Machine-learning estimates, not calculations

Calculations on the C(O)–C(Ga) pair in beta-Ga2O3 with ML-HSE06 (remark: shallow levels aren't counted) yield a transition level ε(5+/3+) measured from the VBM of 1.77 eV.
With ML-predicted HSE06, we obtain for the Sr(Si)–Hf(Si) pair in β-Si3N4 a pairing energy for E_F at the CBM (energy released on pairing) of -1.45 eV.
With ML-estimated HSE06, we obtain for Ga on As's site next to interstitial C in zinc-blende AlAs [F-43m] a pairing energy for (Ga(As)-C(i))^- from Ga(As)^- + C(i)^0 (energy released on pairing) of 1.08 eV.
With estimated r2SCAN, we obtain for Fe hopping between interstitial positions in rutile SnO2 (+3 charge state) a migration barrier of 0.53 eV.
Calculations on the Cu(i)–Cd(Zr) pair in monoclinic ZrO2 with surrogate HSE06 (remark: shallow levels aren't counted) yield a transition level ε(+/0) measured from the VBM of 1.03 eV.
Calculations on the La(i)–Al(La) pair in hexagonal La2O3 with estimated HSE06 yield a pairing energy for E_F at midgap (energy released on pairing) of 0.97 eV.
Calculations on interstitial C next to interstitial Cl in 4H-SiC [P63mc] with ML-estimated HSE06 yield a pairing energy for (C(i)-Cl(i))^3+ from C(i)^2+ + Cl(i)^+ (energy released on pairing) of 0.18 eV.
Calculations on the Mn(i)–Ga(Mg) pair in MgO with surrogate HSE06 (remark: shallow levels aren't counted) yield a transition level ε(4+/3+) measured from the VBM of 1.31 eV.
Calculations on P on Ga's site next to interstitial K in wurtzite GaN [P63mc] with ML-predicted HSE06 yield a pairing energy for (P(Ga)-K(i))^3+ from P(Ga)^2+ + K(i)^+ (energy released on pairing) of -0.87 eV.
With ML-r2SCAN, we obtain for P hopping between interstitial positions in bulk 2H-MoS2 (+1 charge state) a migration barrier of 0.93 eV.
Calculations on the Ga(N)–Br(N) pair in AlN with ML-estimated HSE06 yield a pairing energy for E_F at midgap (energy released on pairing) of 0.51 eV.
Calculations on the Y(In)–Ga(In) pair in CuAu-I ordered In0.5Ga0.5As [P-4m2, No. 115] (compositionally ordered alloy) with ML-predicted HSE06 yield a pairing energy for (Ga(In)-Y(In))^0 from Ga(In)^0 + Y(In)^0 (energy released on pairing) of -0.01 eV.